Estimated by a model fitted to DFT

wurtzite gallium nitride in P6_3mc, #186, (Vac_N + Ni_i) complex; ML-HSE; pairing energy (Vac_N^{•} + Ni_i^{•} → (Vac_N–Ni_i)^{••}, energy released on pairing): 0.26 eV
α-beryllium oxide, (B_Be + Zn_Be) complex; ML-predicted HSE; pairing energy (B_Be′′′′ + Zn_Be^{×} → (B_Be–Zn_Be)′′′′, energy released on pairing): 0.63 eV
diamond-cubic germanium in Fd-3m, #227, (Na_Ge + S_Ge) complex; estimated HSE; pairing energy (neutral pair from neutral constituents, energy released on pairing): 2.78 eV
3C-silicon carbide in F-43m, #216, defect pair of Bi substituting for C and vanadium substituting for Si; ML-predicted HSE; pairing energy (Bi_C^{•} + vanadium_Si^{•} → (Bi_C–vanadium_Si)^{••}, energy released on pairing): 0.66 eV